A fitted model's guesses for materials that may not exist (not calculations)

Task: estimate the ML-r2SCAN result for the (301) surface of CuBiTe (Pnma).
Answer: work function 4.40 eV

Q: What does ML-r²SCAN+rVV10 give for TiSi2 (021) (Cmcm)/SnO2 (100) (remark: this method failed a lab check)?
A: The ideal work of separation is 2.26 J/m2.

Task: estimate the ML-r2SCAN result for Tm2CuAgSe4 (P1).
Answer: m_h* 0.64 m_e

Q: What does ML-r²SCAN+U and HSE06 give for La4Ti3O12 (R-3)?
A: The static dielectric constant κ is 55.5.

Q: What does ML-HSE06 + spin-orbit coupling give for GaAsSb (31.25% Sb)/MgSSe (56.25% Se), coherently strained to (110)-oriented InP (remark: this method failed a lab check)?
A: The barrier height for electrons going from GaAs0.6875Sb0.3125 to MgS0.4375Se0.5625 is 0.68 eV.

Q: What does ML-r2SCAN give for iodine in cobalt at 500 K?
A: The GB segregation free energy is -1.28 eV.

Task: estimate the ML-r2SCAN result for Ca2BN2F (P-4m2).
Answer: static dielectric constant κ 10.0

Task: estimate the ML-r2SCAN result for Tm4Ti2Cd3RuAu2 (Pc).
Answer: bulk elastic modulus 91 GPa

Q: What does ML-r²SCAN+rVV10 give for Sn3H4Rb2O2 (C2/c)?
A: The effective mass of electrons is 0.55 m_e.

Q: What does ML-r²SCAN+rVV10 with HSE06 band edges give for the YScO3 (100)/Ba3SiO5 (112) interface?
A: The barrier height for holes going from YScO3 to Ba3SiO5 is -1.55 eV.

Q: What does ML-r²SCAN+rVV10 with HSE06 band edges give for Co2MnSi (110)/Sm2O2Se (01-11) (remark: this method failed a lab check; 4f levels left out)?
A: The n-type Schottky barrier is 1.22 eV.

Q: What does ML-r2SCAN give for Mn14Ge8SO28 (010) (Pnma) (from the bulk band edges)?
A: The ionization potential (IP) is 4.87 eV.